# Values estimated by a neural network for possibly hypothetical materials (not first-principles results)

With ML-r2SCAN+rVV10 with HSE06 band edges, we obtain for Zr(10-10) on Tb2O2Te(103) (remark: this method failed a lab check; 4f levels left out) an n-SBH of 0.21 eV.